Rough figures, taken from calculations and perturbed at random.

For Au migration by the interstitial mechanism in YOF (R-3m, rhombohedral, charge +1), the upper limit on E_mig for 3D diffusion expected from approximate r2SCAN meta-GGA is 2.8 eV.
The approximate r2SCAN meta-GGA prediction for the ΔE relative to the closest pair (lowest found, q = +1, d = 4.64 Å) of N on O's site next to a vacancy of O in monoclinic ZrO2 (P21/c) is 0.4 eV.
In approximate r2SCAN meta-GGA, the upper limit on E_mig for 3D diffusion associated with diffusion of interstitial Hf in wurtzite BeO (P63mc, q = +4) is about 2.00 eV.
Entry for ScAs(100) with a Pt3Ge(112) overlayer: approximate r2SCAN+rVV10 ideal work of separation (W_sep) = 2.12 J/m^2.
Result for Sb in place of As at the interface of In0.25Ga0.75As on GaAs(001) (1.56×10¹⁴ per cm²), approximate r2SCAN meta-GGA level, change in the band offsets of In0.25Ga0.75As relative to GaAs: about -0.01 eV.
For Pm-3m TmMg(110) on Pnma Ca2GeO4(010) (remark: this method failed a lab check: work of separation), the approximate r2SCAN+rVV10 ideal work of separation (W_sep) is about 0.6 J/m^2.
Going by approximate HSE06 hybrid DFT, the energy at the top of the highest solute-atom jump for Ti-vacancy-assisted migration of Ti-site Al in anatase TiO2 (I41/amd, q = -5) (remark: The guest and the vacancy have formal charges of one sign, so they may repel, and be kept together only by the definition) should be about 2.16 eV.
